We used a machine-learned model to estimate what the named method would give for every value below; these are not calculations or measurements. Some random noise has been added.

In the case of interstitial Ta at the junction of AuSn and Si(001) (remark: an idealized interface), the dopant segregation energy (best interface site relative to the semiconductor interior, negative if the interface is preferred) from ML-estimated r²SCAN is about -1.24 eV.
Evaluating the minimum segregation energy (interface minus semiconductor interior, at the most favourable site) for the P_Si substitutional defect at the interface of Si(001) with an overlayer of HfGe2 (remark: an idealized interface) with ML-estimated r²SCAN gives about -0.39 eV.
Within the ML-estimated r²SCAN approximation, the segregation energy (final minus initial energy as the dopant leaves the semiconductor interior for the best interface site) for As occupying one Ge site at the plane of contact between Be and Ge(110) (remark: an idealized interface) takes the value about -0.73 eV.
For the interfacial segregation energy (energy at the preferred interface site, taking the semiconductor interior as zero) for substitutional Te at an interface site in the YNi (relaxed from COD 2106095)/Si(001) stack (remark: an idealized interface), the ML-estimated r²SCAN value is about -1.7 eV.
When the Zr interstitial at an interface site in the In0.9P0.1O1.6/Si(001) stack (remark: an idealized interface; a learned potential made the glass) is treated with ML-estimated r²SCAN, the interfacial segregation energy (energy at the preferred interface site, taking the semiconductor interior as zero) is about -4.3 eV.
The table lists the ML-estimated r²SCAN interfacial segregation energy for Zn on the Si sublattice at the interface of NbAu2 on Si(111) (remark: an idealized interface) as -1.8 eV.
What does ML-estimated r²SCAN give for the solute segregation energy (energy with the dopant at its preferred interface site less that with it in the semiconductor) of Sb at a site normally held by Si sitting between the TiC (rock salt) film and the Si(111) surface (remark: an idealized interface)? -1.16 eV.
For substitutional Sn at an interface site in the BeAu/Si(111) stack (remark: an idealized interface), the ML-estimated r²SCAN segregation energy per dopant atom is about -0.3 eV.
The ML-estimated r²SCAN functional places the segregation energy for Ga on the Si sublattice at the interface of ScSi (CrB type) on SiGe(001) (remark: an idealized interface) at -0.5 eV.
For reference, the ML-estimated r²SCAN best-site segregation energy (interface minus semiconductor interior) for O at an interstitial site at the ScSi/SiGe(001) interface (remark: an idealized interface) is -2.7 eV.
